Machine-learning estimates, not calculations

ML-estimated HSE06 predicts that Y on the Si site beside Sn in place of one Si atom in α-quartz SiO2 (remark: shallow levels aren't counted) has a +1/0 ionization level above the VBM of 1.07 eV. ML-predicted HSE06 gives substitutional Lu on the Hf site with Nb substituting for Hf as its nearest neighbour in o-HfO2 (space group Pca21) (remark: shallow levels aren't counted) a location of ε(-1/-2) above the valence band edge of 4.7 eV. estimated HSE06 predicts that the nearest-neighbour configuration of Al substituting for N and one N atom in an interstitial position in 2H-AlN (remark: shallow levels aren't counted) has a +5/+4 thermodynamic level (from VBM) of 0.19 eV. ML-HSE06 gives the first-neighbour pair formed by Y at a site normally held by Ga and one Mo atom in place of a host Ga atom in β-Ga2O3 (remark: shallow levels aren't counted) a position of the +3/+2 level above the VBM of 1.35 eV. estimated HSE06 gives Re on Al's site next to interstitial Be in θ-Al2O3 (space group C2/m) (remark: shallow levels aren't counted) a 0/-1 charge-state transition energy above the VBM of 5.68 eV. ML-HSE06 predicts that the As_N-Re_B complex in h-BN (space group P63/mmc) (remark: shallow levels aren't counted) has a 0/-1 level relative to the VBM of 4.68 eV. ML-predicted HSE06 gives the Hf vacancy beside Be substituting for Hf in HfZrO4 (space group Pc) (an ordered alloy) (remark: shallow levels aren't counted) a transition level above valence band (-4/-6) of 2.43 eV. estimated HSE06 predicts that a nearest-neighbor pair of a Na_i interstitial and a Nb atom occupying a Zr site in monoclinic ZrO2 (space group P21/c) (remark: shallow levels aren't counted) has a transition level above valence band (+2/+1) of 3.57 eV.